Estimates from a network trained on simulations for known or invented materials (not first-principles results):

Crystal, Space group, Case, Theory, Remark, Result
GeIrTe, P21/c, at 300 K, ML-r²SCAN, -, κ_lat without phonon-isotope scattering 20 W/mK
AuFe2Rh2Y, "Cmmm, no. 65", -, ML-r²SCAN, -, ω_p 4.0 eV
AlxGa1−xAs (x = 0.6875)–InxAl1−xAs (x = 0.4375) heterointerface on a (001) AlAs0.875Sb0.125 substrate, -, -, ML-HSE06+SOC, this method failed a lab check, valence band step from the second layer to the first layer -0.1 eV
AgNa2RbS2, "I4/mmm, no. 139", -, ML-r²SCAN+rVV10, -, estimated energy gap 2.7 eV
Tl2SF4, P4/mmm, -, ML-HSEsol, without LO-TO splitting, highest Γ-point phonon frequency 558 cm⁻¹
Ga3Ge3Ta10, "I4/mcm, no. 140", -, ML-GGA-PBEsol, -, formation enthalpy -0.4 eV per atom
BrC2LaO6, "C2/c, no. 15", (110) slab, ML-r²SCAN, -, E_surf 0.3 J m⁻²
ordered NiSb0.5As1.5, "Pm, no. 6", (110) slab, ML-r²SCAN, -, E_vac − E_F 4.8 eV
Al2SbAs, I-42d, at 300 K, ML-r²SCAN+rVV10, -, κ_lat without phonon-isotope scattering 43 W/mK
RbGa5Te8, P21/c, (10-1) surface, ML-r²SCAN, -, E_surf 0.2 J m⁻²
ordered Mg0.5Cd0.5S0.25Se0.75, "C2, no. 5", -, ML-HSEsol, -, total (electronic + ionic) dielectric constant 8
AgPdTi, "P4/nmm, no. 129", -, ML-r²SCAN, -, formation enthalpy -0.4 eV per atom
CoH18C18BrN7O5, "P-6, no. 174", -, ML-r²SCAN, without LO-TO splitting, highest Γ-point phonon frequency 3492 cm⁻¹
Nb2AgSe4 (2L), -, -, ML-r²SCAN+rVV10, this method failed a lab check, work of separation 0.41 J m⁻²
AlAuPdZn, "F-43m, no. 216", (311) slab, ML-RPBE, -, E_ads(S) from RPBE -1.0 eV
largely disordered W3La on amorphous Al2O3 with 2 O/nm² between them, -, -, ML-r²SCAN, a learned potential made the glass, rigid work of separation 3.1 J m⁻²